Machine-learning estimates, not calculations

At the surrogate r2SCAN+rVV10 level, cubic AuZn(110) grown on CrSi2-type niobium digermanide (0001) shows a work of separation of 2.1 J/m2. At the surrogate r2SCAN+rVV10 level, hexagonal Hf5Si3(0001) grown on hexagonal tungsten carbide (10-10) shows a work of separation of 3.8 J/m2. At the surrogate r2SCAN+rVV10 level, R-3m B13C2(0001) on Fm-3m ThP(100) shows a work of separation of 2.3 J/m2. According to surrogate r2SCAN+rVV10, orthorhombic potassium sulfate (001) grown on orthorhombic germanium monosulfide (100) has a work of separation of 0.2 J/m2. At the surrogate r2SCAN+rVV10 level, cubic Pd13Te3(100) grown on rhombohedral trinickel diselenide (10-11) shows a work of separation of 1.9 J/m2. According to surrogate r2SCAN+rVV10, hexagonal Nb2AlC(10-10) grown on face-centered cubic aluminum(100) has a work of separation of 2.4 J/m2. According to surrogate r2SCAN+rVV10, Fm-3m KBr(100) on I4/mmm Ba2HfS4(001) has a work of separation of 0.3 J/m2. At the surrogate r2SCAN+rVV10 level, 3C-Ag(100) grown on cotunnite-type barium hydride (100) (remark: this method failed a lab check: work of separation) shows a work of separation of 1.1 J/m2.